Estimates for ideal, clean interfaces

NiMnSb (110)/Cu (100) stack by ML-r²SCAN+rVV10 => interfacial work of separation 2.45 J/m²